Output of a DFT surrogate for known or invented materials:

Ba2La3Mg4Al9Ni (space group C2/m) by ML-r2SCAN => predicted E_g 0.00 eV